Output of a DFT surrogate for real and hypothetical materials (not calculations):

[ML-HSE06+SOC] AlGaAs (12.5% Al)/InGaAs (31.25% In) heterojunction, coherently strained to (001)-oriented InP (remark: this method failed a lab check): valence band discontinuity ΔE_v (positive if higher in the first layer) = 0.03 eV
[ML-r2SCAN+rVV10 with HSE06 band edges] TiAl(101) on LaScO3(100) (orthorhombic perovskite structure): Φ_Bn = 1.50 eV